{"compound": "BaSr₂LuCrO₆", "space_group": "R-3c, no. 167", "system": "(10-14) surface, from the bulk band edges", "method": "ML-HSE06", "ionization potential (IP) [eV]": 4.15}
{"compound": "TlSc₃O₆", "space_group": "Ia-3, no. 206", "system": "(111) surface, from the bulk band edges", "method": "ML-HSE06", "ionization potential (IP) [eV]": 7.13}
{"compound": "K₃Li₂IO₆", "space_group": "C2/m, no. 12", "system": "(001) surface, from the bulk band edges", "method": "ML-r²SCAN+rVV10", "ionization potential (IP) [eV]": 2.90}
{"compound": "Ag₃RuO₄", "space_group": "P-1, no. 2", "system": "(-121) surface, from the bulk band edges", "method": "ML-r²SCAN", "ionization potential (IP) [eV]": 5.55}